Estimates for ideal, clean interfaces

Crystal	Theory	Remark	Work of separation [J/m²]
film of Fm-3m NbN(100) on P6_3/mmc Ti3Al(10-10)	surrogate r2SCAN+rVV10	-	3.4
film of Pnma Pd3B(001) on P-3m1 SrMg2Sb2(10-11)	surrogate r2SCAN+rVV10	this method failed a lab check: work of separation	1.7
Pb(111) on BN(110) (zinc blende structure)	surrogate r2SCAN+rVV10	this method failed its lab check	0.6
P21/m TaSe3(10-1) on F-43m GaN(111)B	surrogate r2SCAN+rVV10	this method failed a lab check: work of separation	0.5